ML estimates for known or invented materials

With ML-r2SCAN meta-GGA, we obtain for Zn2NBr (Pnma) (at 300 K) an isotope-pure lattice thermal conductivity (LTC) of 1.6 W/(m·K).
With ML-r2SCAN meta-GGA, we obtain for ZnBaAsF (P4/nmm) an isotopically pure average lattice thermal conductivity at 300 K (r2SCAN, BTE) of 4 W/(m·K).
Calculations on BaPd(VO4)2 (C2/m) (at 300 K) with ML-r2SCAN meta-GGA yield an isotope-pure lattice thermal conductivity (LTC) of 2.1 W/(m·K).
With ML-r2SCAN meta-GGA, we obtain for rubidium guanidinate (Pnma) an isotopically pure average lattice thermal conductivity at 300 K (r2SCAN, BTE) of 1.4 W/(m·K).